## non-crystalline Ga₂O₃–MgO (60 mol% Ga₂O₃, 40 mol% MgO)
an ML model of a learned potential results
mass density: 3.98 g/cm³